Surrogate-model predictions

Fd-3m Ge(110) on Pbam Ca2SnO4(101)
functional: ML-r2SCAN+rVV10
work of separation: 1.02 J/m²

cubic ScAl3(100) on a tetragonal AlInAs2(100) [zincblende (110)] substrate
functional: ML-r2SCAN+rVV10
remark: this method failed a lab check: work of separation
work of separation: 1.36 J/m²

hexagonal YB2(10-11) on a monoclinic Nb2Se(001) substrate
functional: ML-r2SCAN+rVV10
work of separation: 1.66 J/m²

TiN(001) on NaTaO3(001) (orthorhombic perovskite structure)
functional: ML-r2SCAN+rVV10
remark: this method failed a lab check: a work of adhesion's change between two substrates
work of separation: 1.25 J/m²

orthorhombic Y4C5(010) on a hexagonal TaB2(10-12) substrate
functional: ML-r2SCAN+rVV10
work of separation: 4.12 J/m²

trigonal Ta2N(0001) on a hexagonal HfB2(10-11) substrate
functional: ML-r2SCAN+rVV10
work of separation: 4.96 J/m²

orthorhombic YSi(010) on an orthorhombic PtSi(011) substrate
functional: ML-r2SCAN+rVV10
work of separation: 2.33 J/m²

orthorhombic MoGe2(100) on an orthorhombic InBr(110) substrate
functional: ML-r2SCAN+rVV10
remark: this method failed a lab check: work of separation
work of separation: 0.83 J/m²

hexagonal PdTe(10-10) on a cubic TaC(100) substrate
functional: ML-r2SCAN+rVV10
work of separation: 1.01 J/m²

Cmcm YGe(010) on P63/mmc ZrNi3(10-10)
functional: ML-r2SCAN+rVV10
work of separation: 3.24 J/m²

orthorhombic TiB(101) on a tetragonal CuAl2(101) substrate
functional: ML-r2SCAN+rVV10
work of separation: 4.19 J/m²

cubic ErSb(100) on a monoclinic CuAl(11-2) substrate
functional: ML-r2SCAN+rVV10
work of separation: 1.5 J/m²